Estimates for ideal, clean interfaces

We ran ML-predicted r2SCAN+rVV10 on PtSn (101̄0) (P6₃/mmc) grown on iron platinum (100) (P4/mmm) and found that its W_sep is 2.7 J/m^2. When copper diselenide (010) (Pnnm) grown on Mn₅Ge₃ (101̄0) (P6₃/mcm) is calculated with ML-predicted r2SCAN+rVV10, the W_sep is 1.7 J/m^2. We ran ML-predicted r2SCAN+rVV10 on PdCoO₂ (0001) (R3̄m) grown on thorium oxyselenide (001) (P4/nmm) (remark: this method failed a lab check: work of separation) and found that its W_sep is 2.2 J/m^2. We ran ML-predicted r2SCAN+rVV10 on arsenic (0001) (R3̄m) grown on lanthanum hexaboride (111) (Pm3̄m) and found that its W_sep is 0.6 J/m^2. We ran ML-predicted r2SCAN+rVV10 on a vanadium (110)/niobium pentoxide (111) stack (remark: this method failed a lab check: a work of adhesion's change between two substrates) and found that its W_sep is 3.3 J/m^2. We ran ML-predicted r2SCAN+rVV10 on indium (110) (I4/mmm) grown on tungsten diphosphide (010) (Cmc2₁) and found that its W_sep is 1.3 J/m^2. When an yttrium (0001)/B-terminated magnesium diboride (101̄4) stack is calculated with ML-predicted r2SCAN+rVV10 (remark: this method has passed no lab check, and failed one on pairs that react), the W_sep is 2.9 J/m^2. When platinum silicide (100) (Pnma) grown on hafnium oxide (101) (P4₂/nmc) is calculated with ML-predicted r2SCAN+rVV10 (remark: this method failed a lab check: work of separation), the W_sep is 1.9 J/m^2. When tungsten (100) (Im3̄m) grown on lanthanum oxyorthosilicate (010) (P2₁/c) is calculated with ML-predicted r2SCAN+rVV10 (remark: this method failed a lab check: work of separation), the W_sep is 1.6 J/m^2. We ran ML-predicted r2SCAN+rVV10 on titanium (101̄0) (P6₃/mmc) grown on tantalum diarsenide (201̄) (C2/m) and found that its W_sep is 3.8 J/m^2. We ran ML-predicted r2SCAN+rVV10 on Ag₃Sn (001) (Pmmn) grown on boron nitride (0001) (P6₃/mmc) (remark: this method failed a lab check: work of separation) and found that its W_sep is 0.3 J/m^2. When copper germanium telluride (121) (Imm2) grown on niobium gallium carbide (0001) (P6₃/mmc) is calculated with ML-predicted r2SCAN+rVV10, the W_sep is 3.1 J/m^2. When Ti₃AlN (110) (Pm3̄m) grown on potassium hexachloroplatinate (110) (Fm3̄m) is calculated with ML-predicted r2SCAN+rVV10 (remark: this method failed a lab check: work of separation), the W_sep is 2.3 J/m^2. We ran ML-predicted r2SCAN+rVV10 on sodium nitrate (112̄0) (R3̄c) grown on silver selenate (001) (Fddd) and found that its W_sep is 0.5 J/m^2. When bismuth indate (010) (Pna2₁) grown on magnesium orthogermanate (110) (Fd3̄m) is calculated with ML-predicted r2SCAN+rVV10, the W_sep is 2.8 J/m^2. We ran ML-predicted r2SCAN+rVV10 on Co₂MnGa (100) (Fm3̄m) grown on strontium zirconate (010) (Pnma) (remark: this method failed a lab check: work of separation) and found that its W_sep is 2.2 J/m^2.